Wherever a method is named below, the value is a machine-learned estimate of what it would give, not a calculation or measurement. Some random noise has been added.

The relaxed separation work that estimated r2SCAN assigns to Al(111) on CrB-type TaB(101) with a sheet density of 1.2e15 O atoms per cm² trapped beneath the film (remark: not checked against measurements) is about 0.77 J/m².
Method: estimated r2SCAN; property: impurity-modified work of separation; structure: rock salt-type NbN(110) covered first with 1/4 ML of F and then with W(110) (remark: not checked against measurements); value: 1.4 J/m2.
We consider V-ended aluminium diboride-type VB2(0001) coated with CoAl(110), with 0.44 ML of B at the boundary (remark: not checked against measurements), for which the estimated r2SCAN relaxed separation work is 4.31 J/m2.
Our estimated r2SCAN estimate of the relaxed separation work (lower of the values for leaving the impurity on the film or on the substrate) for the Au(111)/NbSi2(11-21) (C40 structure) interface with 2.6 atoms/nm² of S (remark: not checked against measurements) is 1.12 J/m².
For Sn(100) on AlF3(11-20) (rhombohedral trifluoride structure) with 3.9 atoms of S per square nanometre trapped beneath the film (remark: not checked against measurements), estimated r2SCAN gives the relaxed separation energy per unit area as about 0.14 J/m².
